Approximate values: calculated results with some random noise added.

Evaluating the electron barrier from the substrate into the film for Sb₂Te₂Se(0001) [R3̄m] on an Al₂O₃(0001) [R3̄c] substrate with approximate r2SCAN+rVV10 with HSE06 band edges gives about -5.4 eV.
Approximate HSE06 hybrid DFT predicts the pair binding energy (> 0 is attractive) for neutral pair from neutral constituents for the B-vacancy pair (B_Mg–V_Mg) in MgO to be about 7.0 eV.
With approximate HSE06 hybrid DFT, the segregation energy E_seg from the GaN interior for Te in place of N at the interface of Al0.25Ga0.75N on GaN(0001) (2.85×10¹⁴ per cm²) is about -0.04 eV.
For the acceptor ionization energy (0/−) of the Si-Ta pair (Si_Hf–Ta_Hf) in monoclinic HfO₂, approximate HSE06 hybrid DFT yields 4.8 eV.
The predicted pair binding energy (> 0 is attractive) for Fermi level at the conduction band minimum for the Na-vacancy pair (Na_Sr–V_O) in antiferrodistortive SrTiO₃ (remark: sensitive to the host's soft mode; the perfect host can distort, which the reference lacks), using approximate HSE06 hybrid DFT, is about 0.15 eV.
Note on migration of the Si_Ta–V_Ta pair in bcc Ta (Im3̄m): E_bind of the vacancy-impurity complex (attractive if > 0) with approximate r2SCAN meta-GGA is 0.5 eV.
Method: approximate r2SCAN meta-GGA; property: Qd; structure: Cu migration by the vacancy mechanism in W (Im-3m, bcc, on W's site, paired with a vacancy of W); value: about 5.6 eV.
Evaluating the pair binding energy (> 0 is attractive) for Fermi level in the middle of the gap for the vacancy-vacancy pair (V_Al–V_As) in AlAs (remark: v_Al can rearrange into a lower defect) with approximate HSE06 hybrid DFT gives 2.6 eV.
Within approximate HSE06 hybrid DFT, the pair binding energy (> 0 is attractive) for Be_Ga⁰ + Mg_Ga⁻ -> (Be_Ga–Mg_Ga)⁻ for the Be-Mg pair (Be_Ga–Mg_Ga) in GaN comes to 0.18 eV.
Based on approximate r2SCAN meta-GGA, the energy change on moving the impurity from the main interface site to the P site in the second atomic layer of InP for Te in place of As or P at the interface of In0.5Al0.5As on InP(001) (1.43×10¹⁴ per cm²) is estimated at about 0.02 eV.
Within the approximate r2SCAN meta-GGA approximation, the dopant segregation energy (interface minus Si bulk) for the Si-on-Si₀.₇₅Ge₀.₂₅(001) heterojunction with N incorporated on an interfacial Ge or Si lattice site (0.83 × 10¹⁴ atoms per square centimeter) (remark: another sort of site lies lower; the alloy is an ordered stand-in; a nearly equal site gives another shift) takes the value -0.08 eV.
Density functional theory with approximate r2SCAN meta-GGA puts the metastable acceptor ionization energy (0/−) for the Al-N pair (Al_La–N_O) in hexagonal La₂O₃ (P3̄m1) at 1.30 eV.
For migration of the F_O–V_O pair in wurtzite BeO (P6₃mc, q = +3) (remark: The guest and the vacancy have formal charges of one sign, so they may repel, and be kept together only by the definition), the approximate HSE06 hybrid DFT (0 0 1) in-plane migration barrier is about 2.38 eV.
According to approximate r2SCAN meta-GGA, the three-dimensional diffusion barrier (upper limit) for Mgᵢ diffusion in rutile SnO₂ (P4₂/mnm, q = +2) equals 2.10 eV.
If approximate HSE06+SOC is used for substitutional P on Si site 4 of plane 3, with 4 Si nearest neighbors, in sample 15 of an amorphous Ti₀.₅₀Si₀.₅₀ contact to Si, the resulting E_seg relative to the bulk is about -0.6 eV.
The approximate r2SCAN meta-GGA result for the minimum energy found with respect to the nearest pair for charge -2 and defect–defect distance 4.41 Å of Ga on Ge's site next to Ga on Ge's site in rutile GeO2 (P42/mnm) is about -0.42 eV.
Here the charge-state transition level (−/2−) referenced to the VBM for Au on Si's site next to C on Si's site in diamond cubic Si (Fd-3m) (remark: at or just beyond a band edge in HSE06) is given by approximate r2SCAN meta-GGA as 1.0 eV.
For Coᵢ diffusion in garnet Y₃Al₅O₁₂ (Ia3̄d, q = +3, unpaired electrons: 4), the migration barrier for 3D diffusion at the approximate HSE06 hybrid DFT level of theory is about 1.14 eV.
